- triclinic C₁₁H₁₁MnN₃O₈ (No. 2): ML-r²SCAN+rVV10 shifted to the HSE06 gap birefringence Δn at long wavelengths 0.37
- hexagonal CaMgOs (No. 189): ML-r2SCAN (remark: probably metallic, and in good metals electrons carry most of the heat) minimum lattice thermal conductivity 0.678 W/(m·K)
- Hf2Ta2Pb2C3 (R-3m): ML-r2SCAN imaginary part of the dielectric constant due to interband transitions at 1.25 eV 26.0
- tetragonal Si₃₂Ag₁₇ (No. 115), neutral V_Ag: ML-r2SCAN vacancy-induced change in total magnetic moment 0.001 μB
- orthorhombic Ba₈Mg₄Cu₄P₇N (No. 65): ML-r²SCAN+rVV10 imaginary part of the dielectric constant due to interband transitions at 0.75 eV 2.45
- orthorhombic BaSc₂ZnBiPt₇ (No. 38): ML-r2SCAN imaginary part of the dielectric constant due to interband transitions at 5 eV 7.62
- rhombohedral Pt₄Ir₂GaAl (No. 166): ML-r2SCAN elastic constant C33 407 GPa
- orthorhombic Ca₂Tb₆CrGe₈Ir₃ (No. 25): ML-r2SCAN C_abs/V of a small sphere in water (400–700 nm) 14.8 μm²/μm³
- tetragonal Th₂FePt (No. 123): ML-r2SCAN smallest eigenvalue of the unscreened plasma frequency tensor 4.22 eV
- monoclinic KSi₂P₃ (No. 15): ML-r2SCAN electron-polaron mass m_pol 0.59 m_0
- NdAs3O9 (C2221): ML-r2SCAN largest electromechanical coupling k_t² 0.06 %
- Mg2Ga3Bi5N2 (R-3m): ML-r²SCAN+rVV10 position of the reflectivity dip 573 nm